Estimates, from a fitted model

For each compound: ML-estimated refraction index; ML-estimated linear thermal expansion coefficient [ppm/°C]; ML-estimated highest phonon frequency ω_max [cm⁻¹]; ML-estimated bulk modulus B [GPa]
Ca3 Co2 Ge3 O12: 1.93, 8.1, 810, 152
Li2Sr2(SO4)3 (P213): 1.57, 19.6, 1200, 52
LuFeSe3 (Pnma): 3.43, 12.7, 240, 55
Cu1 La4 O7: 2.24, 12.5, 580, 121
Ba1 Br6 Sn1: 1.91, 26.7, 210, 16.3
Cs2BiBr5: 1.98, 37.4, 170, 10.8
Al1 Ca2 O6 V1: 2.19, 10.5, 820, 170
Sr2FeMo0.16W0.84Se6: 2.99, 14.5, 300, 45.9
C1 Cs2 Mo1 S5: 2.13, 30.3, 1100, 13.7
Cl9 K3 Ni1 Te1: 1.77, 33.2, 330, 18.8
As8 K2 Mg5 Si3: 2.92, 14.1, 440, 37.1
C1 O1 Se1: 1.68, 26.2, 2000, 5.9
Al1 O3 Tl1: 2.27, 7.1, 690, 202
Be4 H1 Lu2 O10 V1: 1.90, 7.3, 1500, 131
H12 K2 Mg1 O14 W2: 1.61, 26.2, 2800, 25.1
I2 Mo1 O11 Sb2: 2.15, 14.9, 900, 51
Fe1 O6 Ru1 Sb1: 2.56, 6.1, 800, 212
Na0.3Cs0.7F: 1.47, 34.8, 250, 28.0
Cd4 Ge2 H2 O9: 1.85, 7.6, 1900, 80
Cs1 O3 Sb1: 1.76, 19.0, 740, 47.6
Au3NbO14Si2Sr3: 1.97, 9.9, 950, 86
KVBAs2HO9: 1.72, 15.5, 1600, 43.2
Re0.5W0.5O3: 2.03, 2.3, 980, 160
Cl3 Cu1 H4 N1: 1.77, 26.0, 2400, 20.5
O3 Tl1 Y1: 2.18, 9.0, 590, 149
Au1 Rb1 S2: 2.38, 29.4, 360, 19.4
F6 Ge1 Li8 N2: 1.55, 22.0, 800, 59
Cl3 Cs1 H4 Hg1 S2: 1.75, 29.3, 2200, 11.4
As2 Cd2 Nd1 P1 Sr1: 3.85, 13.1, 250, 54
Co1 Ho2 La2 O10 Sb2: 2.17, 10.9, 710, 111
Br3 H4 Hg1 O2 Rb1: 1.73, 31.7, 2400, 14.0
Ni1 O3 Si1: 1.80, 10.0, 1000, 141